The tabulated ML-estimated ionisation potential of Ca2.7Sr0.3RuO5 is 4.03 eV.